Surrogate-model predictions

{"compound": "cubic YSb(100) on C15 YNi2(111)", "method": "ML-estimated r²SCAN+rVV10", "work per unit area to separate the interface into two free surfaces [J/m2]": 1.95}
{"compound": "hexagonal Zr(0001) on bcc Mo(100)", "method": "ML-estimated r²SCAN+rVV10", "work per unit area to separate the interface into two free surfaces [J/m2]": 4.81}
{"compound": "orthorhombic Ir3Si4(100) on cubic NaCl(100)", "method": "ML-estimated r²SCAN+rVV10", "remark": "this method failed a lab check: work of separation", "work per unit area to separate the interface into two free surfaces [J/m2]": 0.35}
{"compound": "cubic LuRh2(111) on anti-Ruddlesden-Popper Ca4P2O(001)", "method": "ML-estimated r²SCAN+rVV10", "remark": "this method failed a lab check: work of separation", "work per unit area to separate the interface into two free surfaces [J/m2]": 2.18}
{"compound": "I41/amd HfSiO4(101) on F-43m BeSe(110)", "method": "ML-estimated r²SCAN+rVV10", "work per unit area to separate the interface into two free surfaces [J/m2]": 1.06}
{"compound": "cubic TaN(100) on hexagonal C(0001)", "method": "ML-estimated r²SCAN+rVV10", "work per unit area to separate the interface into two free surfaces [J/m2]": 0.54}
{"compound": "P42/nmc Nb4O5(100) on Fm-3m Ar(100)", "method": "ML-estimated r²SCAN+rVV10", "remark": "this method failed a lab check: work of separation", "work per unit area to separate the interface into two free surfaces [J/m2]": 0.35}
{"compound": "rhombohedral Sb2Te3(0001) on cubic CdF2(110)", "method": "ML-estimated r²SCAN+rVV10", "work per unit area to separate the interface into two free surfaces [J/m2]": 0.39}
{"compound": "cubic ThN(111) on β-ZrMo2O8(20-1)", "method": "ML-estimated r²SCAN+rVV10", "remark": "this method failed a lab check: work of separation", "work per unit area to separate the interface into two free surfaces [J/m2]": 4.36}
{"compound": "scheelite CaWO4(001) on trigonal SrMg2As2(0001)", "method": "ML-estimated r²SCAN+rVV10", "work per unit area to separate the interface into two free surfaces [J/m2]": 0.75}
{"compound": "Co(0001) deposited on MgB2(10−11) (aluminium diboride type)", "method": "ML-estimated r²SCAN+rVV10", "remark": "this method has passed no lab check, and failed one on pairs that react", "reversible work per unit area to separate the interface into two free surfaces [J/m2]": 3.96}
{"compound": "C2/m NbAs2(20-1) on R-3m RbLuS2(0001)", "method": "ML-estimated r²SCAN+rVV10", "remark": "this method failed a lab check: work of separation", "work per unit area to separate the interface into two free surfaces [J/m2]": 0.4}
{"compound": "tetragonal InBi(001) on tetragonal TaAs(001)", "method": "ML-estimated r²SCAN+rVV10", "work per unit area to separate the interface into two free surfaces [J/m2]": 1.77}
{"compound": "delafossite PtCoO2(0001) on cubic NaCl(100)", "method": "ML-estimated r²SCAN+rVV10", "remark": "this method failed a lab check: work of separation", "work per unit area to separate the interface into two free surfaces [J/m2]": 1.07}
{"compound": "hexagonal Ti(10-10) on TaN(11-20) [P-62m]", "method": "ML-estimated r²SCAN+rVV10", "work per unit area to separate the interface into two free surfaces [J/m2]": 5.06}
{"compound": "orthorhombic Sr3Sn2O7(100) on tetragonal BiOI(001)", "method": "ML-estimated r²SCAN+rVV10", "work per unit area to separate the interface into two free surfaces [J/m2]": 0.36}
{"compound": "loellingite FeAs2(010) on rosiaite-type PbSb2O6(10-11)", "method": "ML-estimated r²SCAN+rVV10", "work per unit area to separate the interface into two free surfaces [J/m2]": 1}
{"compound": "hexagonal Mo2GaC(0001) on hexagonal TaSi2(0001)", "method": "ML-estimated r²SCAN+rVV10", "work per unit area to separate the interface into two free surfaces [J/m2]": 5.2}
{"compound": "cubic ScSb(100) on hexagonal Hf3Al3C5(0001)", "method": "ML-estimated r²SCAN+rVV10", "work per unit area to separate the interface into two free surfaces [J/m2]": 1.84}
{"compound": "I41/a SrZnF4(112) on R-3m Ba2PCl(0001)", "method": "ML-estimated r²SCAN+rVV10", "work per unit area to separate the interface into two free surfaces [J/m2]": 0.6}
{"compound": "cubic YIr2(100) on fcc Pd(100)", "method": "ML-estimated r²SCAN+rVV10", "work per unit area to separate the interface into two free surfaces [J/m2]": 4.21}
{"compound": "tetragonal CuBSe2(101) on cubic ZrO2(110)", "method": "ML-estimated r²SCAN+rVV10", "work per unit area to separate the interface into two free surfaces [J/m2]": 1.08}
{"compound": "tetragonal FePt(001) on tetragonal TaAs(101)", "method": "ML-estimated r²SCAN+rVV10", "work per unit area to separate the interface into two free surfaces [J/m2]": 4.16}
{"compound": "fcc Ag(110) on zinc-blende AlSb(111)A", "method": "ML-estimated r²SCAN+rVV10", "remark": "this method failed a lab check: work of separation", "work per unit area to separate the interface into two free surfaces [J/m2]": 1.28}